Estimates, from a fitted model

For each compound: ML-estimated Debye temperature [K]; ML-estimated mean atomic volume [Å³]; ML-estimated compression modulus [GPa]
ScFeBa4, 120 43.3 14.7
Os3Lu5, 210 21.5 119
Li3ClO, 620 11.56 56
GaInPd2, 250 15.93 133
IrInHf, 230 18.77 167
ZnHf, 280 18.08 109
LiP0.4As0.6, 360 17.10 36.3
GaK, 190 34.2 17.1